Q: What does ML-HSE06 with spin–orbit coupling give for the Si0.8125Ge0.1875/Si0.90625Ge0.09375 interface, coherently strained to (001)-oriented Si0.5Ge0.5 (remark: this method failed a lab check)?
A: The valence band offset (Si0.8125Ge0.1875 relative to Si0.90625Ge0.09375) is 0.0 eV.

Task: estimate the ML-HSE06 with spin–orbit coupling result for the Zn0.4375Cd0.5625Se/Cd0.25Mg0.75S0.375Se0.625 interface, coherently strained to (110)-oriented InP (remark: this method failed a lab check).
Answer: valence band offset (Zn0.4375Cd0.5625Se relative to Cd0.25Mg0.75S0.375Se0.625) 0.8 eV

Q: What does ML-HSE06 with spin–orbit coupling give for the GaAs0.9375P0.0625/In0.0625Al0.1875Ga0.75As interface, coherently strained to (110)-oriented InP (remark: this method failed a lab check)?
A: The valence band offset (GaAs0.9375P0.0625 relative to In0.0625Al0.1875Ga0.75As) is 0.1 eV.

Q: What does ML-HSE06 with spin–orbit coupling give for the In0.75Ga0.25P/Ga0.25Al0.75As0.4375Sb0.5625 interface, coherently strained to (001)-oriented In0.625Al0.375As (remark: this method failed a lab check)?
A: The valence band offset (In0.75Ga0.25P relative to Ga0.25Al0.75As0.4375Sb0.5625) is -0.4 eV.

Q: What does ML-HSE06 with spin–orbit coupling give for GaSb/Al0.375Ga0.625Sb on InAs(001) (remark: this method failed a lab check)?
A: The valence band offset (GaSb relative to Al0.375Ga0.625Sb) is 0.2 eV.

Task: estimate the ML-HSE06 with spin–orbit coupling result for In0.625Al0.3125Ga0.0625Sb/In0.875Ga0.125Sb on In0.875Ga0.125Sb(001) (remark: this method failed a lab check).
Answer: valence band offset (In0.625Al0.3125Ga0.0625Sb relative to In0.875Ga0.125Sb) -0.1 eV

Q: What does ML-HSE06 with spin–orbit coupling give for In0.1875Al0.6875Ga0.125N/AlN on GaN(0001) (remark: this method failed a lab check)?
A: The valence band offset (In0.1875Al0.6875Ga0.125N relative to AlN) is 0.2 eV.

Task: estimate the ML-HSE06 with spin–orbit coupling result for the Zn0.625Mg0.375S0.375Se0.625/GaAs0.5625P0.4375 interface, coherently strained to (001)-oriented GaAs (remark: this method failed a lab check).
Answer: valence band offset (Zn0.625Mg0.375S0.375Se0.625 relative to GaAs0.5625P0.4375) -1.3 eV